Estimated by a model fitted to DFT

According to surrogate r²SCAN+rVV10, the NbP (001)/cubic SrZrO₃ (100) interface (remark: this method failed a lab check: work of separation) has a work of separation of 2.1 J/m².

At the surrogate r²SCAN+rVV10 level, the SrMg (110)/Sr₂SnS₄ (010) interface (remark: this method failed a lab check: work of separation) shows a work of separation of 1.7 J/m².